Task: estimate the ML-DFT (r2SCAN) result for Sr₃Al₃N₅ (P1̄).
Answer: hole mass 2.2 m_e